Surrogate-model predictions:

ML-r2SCAN predicts that monoclinic Cu2WS7 in No. 8 has a B0 of 17.8 GPa.
ML-r2SCAN predicts that trigonal La2H2TeS in No. 164 has a B0 of 67 GPa.
ML-r2SCAN gives monoclinic K3Ni2F11 in No. 10 a B0 of 25.6 GPa.
ML-r2SCAN gives tetragonal NaMn2Te4 in No. 123 a B0 of 27.9 GPa.
ML-r2SCAN+rVV10 predicts that PdAs2 in Pa-3 has a B0 of 130 GPa.
ML-r2SCAN gives orthorhombic RhAl4 in No. 68 a B0 of 119 GPa.
ML-r2SCAN+rVV10 predicts that triclinic C24H20BrNO3 in No. 1 has a B0 of 11.8 GPa.
ML-r2SCAN gives orthorhombic MgMn2InCoNiRh10 in No. 65 a B0 of 199 GPa.
ML-r2SCAN predicts that ZrVGaNiRh in P-4 has a B0 of 168 GPa.
ML-r2SCAN predicts that hexagonal Mg4AlPtGe2 in No. 187 has a B0 of 78 GPa.
ML-r2SCAN+rVV10 gives monoclinic C15H13O in No. 9 a B0 of 11.9 GPa.
ML-r2SCAN gives cubic BaTiF6 in No. 225 a B0 of 47.8 GPa.
ML-r2SCAN predicts that rhombohedral ErMnFe2Co2 in No. 146 has a B0 of 126 GPa.
ML-r2SCAN+U+rVV10 predicts that triclinic Ca4Zn3O8(O2)2 in No. 2 has a B0 of 101 GPa.
ML-r2SCAN predicts that LaHfMg2Ni8 in R3m has a B0 of 141 GPa.
ML-r2SCAN gives tetragonal Ag3O4 in No. 83 a B0 of 82 GPa.
ML-r2SCAN predicts that cubic Sn3Ni2Si in No. 227 has a B0 of 100 GPa.
ML-r2SCAN predicts that rhombohedral ZnMo2CN2 in No. 146 has a B0 of 284 GPa.
ML-r2SCAN gives monoclinic Zr7Sc3Co2C4 in No. 8 a B0 of 117 GPa.
ML-r2SCAN+rVV10 gives rhombohedral Cs3Tb2Cl9 in No. 167 a B0 of 18.1 GPa.
ML-r2SCAN gives Ti2TeF2 in P21/m a B0 of 43.7 GPa.
ML-PBEsol predicts that BeZrO3 in R-3c has a B0 of 202 GPa.
ML-r2SCAN gives trigonal Co4Rh5Zr in No. 164 a B0 of 212 GPa.
ML-r2SCAN gives tetragonal Ir2ZnGa2 in No. 127 a B0 of 190 GPa.